# Approximate values from a learned model for known or invented materials (not first-principles results)

Formula & Space group & System & Theory & Remark & Result \\
\hline
amorphous Zn0.76Ga0.11In0.09Sn0.04O1.14 & - & - & ML-r²SCAN+rVV10 & a learned potential made the glass & ρ 5.73 g/cm³ \\
H-terminated diamond(111)–rhenium diboride interface & - & - & ML-r²SCAN with HSE06 band edges & this method failed a lab check & n-type barrier height 4.68 eV \\
Mn2Au(001) contact to strontium hafnate (010) & - & - & ML-r²SCAN+rVV10 with HSE06 band edges & this method failed a lab check & n-type barrier height 1.70 eV \\
HfOS (hafnium oxysulfide) & P213, cubic & O–S exchange defect, charge: 0 & ML-r²SCAN & - & formation energy of a close antisite pair 2.83 eV \\
CuLi2NdOSe2 & P4/nmm, tetragonal & - & ML-HSE06 & 4f levels left out & estimated band gap 2.71 eV \\
Na4CaGe2Se6 & C2 & - & ML-r²SCAN+rVV10 & - & m_e* 0.74 m₀ \\
Bi3Pd2Sb & P3m1, trigonal & - & ML-r²SCAN+rVV10 & - & estimated band gap 0.00 eV \\
ordered Ba1.5Sr1.5MoO6 & P1, triclinic & - & ML-r²SCAN & - & ε_elec from r2SCAN 4.21 \\